ML-r2SCAN predicts that amorphous Ti62Sr38 oxide (remark: a learned potential made the glass) has a static dielectric constant ε_0 of 19.

ML-HSE06 gives S-site As in orthorhombic discandium trisulfide (space group Fddd) (remark: further charges may be stable) an acceptor ionization energy (-1/0) of 0.9 eV.

ML-HSE06 predicts that hexagonal Au1 Si1 Ti1 (space group P63mc) has an estimated energy band gap of 0.0 eV.

ML-r2SCAN+rVV10 gives tetragonal Zr2Ni(211)/X1-La2SiO5(10-1) (remark: this method failed a lab check) a work of separation of 1.7 J/m2.

ML-r2SCAN+rVV10 gives triclinic Cd4 Cl6 Mo6 O13 (space group P-1) a K_0 of 80 GPa.

ML-r2SCAN predicts that orthorhombic Na2 Pd1 S1 Se1 (space group Cmc21) (for T = 300 K) has a lattice thermal conductivity κ_pure of isotopically pure material of 2.2 W m⁻¹ K⁻¹.

ML-r2SCAN+rVV10 predicts that Mo0.82H0.18 glass (2.822 g/cc) (remark: a learned potential made the glass) has a Young's modulus E of 281 GPa.

ML-r2SCAN with HSE06 band edges predicts that interstitial As in Ga8PAs7 (space group F-43m) (remark: further charges may be stable) has an acceptor ionization energy (-1/0) of 0.9 eV.

ML-r2SCAN, quasi-harmonic to first order predicts that BaBi2BRuO8 (space group P3) has a r²SCAN orientation-averaged coefficient of linear thermal expansion at 300 K of 8 ×10⁻⁶ K⁻¹.

ML-r2SCAN+rVV10 predicts that S0.37Sb0.29Ge0.25Te0.09 glass (remark: a learned potential made the glass) has an energy of formation from the elements of -0.1 eV per atom.

ML-r2SCAN gives a Zr3Sn gate on a-HfO2 (remark: a learned potential made the glass) a W_sep (unrelaxed) of 2.7 J/m2.

ML-r2SCAN+U predicts that monoclinic F4 In1 Mo1 (space group C2/c) (remark: without LO-TO splitting) has a highest-frequency Γ mode without LO–TO splitting of 521 1/cm.